formula, space group, case, theory, remark, result
(01-12)-oriented rhombohedral GdBi3O6 surface, No. 166, -, ML-DFT (r2SCAN), -, surface energy γ 0.3 J m⁻²
amorphous Ge46Ag16S23Se15, -, -, ML-r2SCAN+rVV10, a learned potential made the glass, mass per unit volume 5.1 g cm⁻³
rhombohedral LiNb2O4H, No. 166, "Nb on the Li site (NbLi), under the most favorable growth conditions for the defect", ML-r2SCAN with HSE06 band edges, further charges may be stable, defect formation enthalpy with the Fermi energy at midgap 2.9 eV
tetragonal AgAu9Pt2, No. 123, "neutral missing Au atom (VAu), Au-rich", ML-DFT (r2SCAN), -, formation energy E_f 0.4 eV
orthorhombic SrCd3O4, No. 65, -, ML-hybrid DFT (HSE06), -, estimated bandgap energy 1.4 eV
"junction between Ga0.3125Al0.6875N and AlSb, pseudomorphic on GaN(0001)", -, -, ML-HSE06+SOC, this method failed a lab check, E_v(Al0.6875Ga0.3125N) - E_v(AlSb) -2.0 eV
tetragonal Ca3UN4, No. 139, -, ML-DFT (r2SCAN), -, formation energy per atom -1.5 eV atom⁻¹
triclinic Ta3PO10, No. 1, "neutral missing O atom (VO), O-rich", ML-DFT (r2SCAN), -, formation energy E_f 4.2 eV
β-Al0.75In0.5Ga0.75O3/β-Al1.5Ga0.5O3 on β-Ga2O3(001), -, -, an ML model of a dielectric-dependent hybrid+SOC, this method failed a lab check, E_c(β-Al1.5Ga0.5O3) - E_c(β-Al0.75In0.5Ga0.75O3) 1.2 eV
amorphous Si14.6P13.4Ti3.1O68.9, -, -, ML-r2SCAN+rVV10, a learned potential made the glass, Young's modulus E 61 GPa
"junction between In0.0625Al0.6875Ga0.25Sb and Al0.125Ga0.875As0.0625Sb0.9375, pseudomorphic on In0.8125Al0.1875P(001)", -, -, ML-HSE06+SOC, this method failed a lab check, E_v(In0.0625Al0.6875Ga0.25Sb) - E_v(Al0.125Ga0.875As0.0625Sb0.9375) -0.2 eV
"film of HfH2(101) (I4/mmm) on LuNbO4(22-1) (C2/c), fit 3", -, -, ML-r2SCAN+rVV10 with HSE06 band edges, this method failed a lab check, Schottky barrier Φ_n 0.8 eV
amorphous GeSbSe (atomic ratio Ge:Sb:Se = 26:20:54), -, -, ML-DFT (r2SCAN), a learned potential made the glass, ε_s 20
bilayer NbFeTe4, -, -, ML-r2SCAN+rVV10, this method failed a lab check, work of adhesion 0.36 J m⁻²
orthorhombic CaMnO2, No. 62, -, ML-r2SCAN+U, -, formation energy per atom -2.6 eV atom⁻¹
amorphous AlGeTe (atomic ratio Al:Ge:Te = 24:21:55), -, -, ML-r2SCAN+D3, a learned potential made the glass, form. energy -0.2 eV atom⁻¹
"junction between Al0.4375In0.5625P and GaP0.0625As0.9375, pseudomorphic on GaAs0.375P0.625(001)", -, -, ML-HSE06+SOC, this method failed a lab check, E_c(GaAs0.9375P0.0625) - E_c(In0.5625Al0.4375P) 0.2 eV
"junction between Al0.375In0.625Sb and In0.8125Al0.1875As0.5Sb0.5, pseudomorphic on InP(001)", -, -, ML-HSE06+SOC, this method failed a lab check, E_c(In0.8125Al0.1875As0.5Sb0.5) - E_c(In0.625Al0.375Sb) -0.4 eV
ZrScZn2Ag2N4, Amm2, -, ML-r2SCAN+rVV10, -, estimated bandgap energy 0.0 eV
(201)-oriented monoclinic LaGa3O6 surface, No. 15, from the bulk band edges, ML-DFT (r2SCAN), -, ionization potential 7.2 eV
amorphous Fe68Ti27Si5 oxide, -, -, ML-r2SCAN+rVV10, a learned potential made the glass, energy of formation from the elements -2.5 eV atom⁻¹
trigonal LiEuNiF6, No. 163, -, ML-r2SCAN+U, -, shear modulus 34 GPa
Ga10O14S, C2/m, -, ML-hybrid DFT (HSE06), -, electronic dielectric constant 3.6
orthorhombic Ba2Y2Mg2Te4Se3, No. 63, -, ML-hybrid DFT (HSE06), -, electronic dielectric constant 6.2